A fitted model's guesses (not simulated directly):

Within ML-r2SCAN, Rh in Cu at 500 K is found to have a free energy of segregation to grain boundaries of -0.13 eV.